These calculated values have been blurred a little, so none is exact

Crystal	Space group	Case	Functional	Remark	Result
Y2O3	Ia-3	C migration by the interstitial mechanism, bixbyite, charge -2	approximate r²SCAN	-	barrier to migration in the [0 1 0] direction 1.17 eV
fluorite-type calcium fluoride	-	interstitial vanadium diffusion, q=+3, unpaired electrons: 2	approximate r²SCAN	r2SCAN's barrier changed by -0.44 eV from the smaller supercell to the larger, so it may not be converged in the cell's size	E_mig for 3D diffusion 2.18 eV
hexagonal boron nitride	-	interstitial In diffusion, q=+1	approximate r²SCAN	-	2D migration barrier in the (0 0 1) plane 0.29 eV
polar orthorhombic hafnium dioxide	-	interstitial Fe diffusion, q=0, unpaired electrons: 2	approximate r²SCAN	-	barrier to migration in the [0 0 1] direction 1.31 eV
zinc-blende indium(III) phosphide	-	interstitial Al diffusion, q=+3	approximate r²SCAN	-	E_mig for 3D diffusion 1.81 eV
α-quartz germanium oxide	-	interstitial Co diffusion, q=+2, unpaired electrons: 3	approximate HSE	-	barrier to migration in the [0 0 1] direction 0.33 eV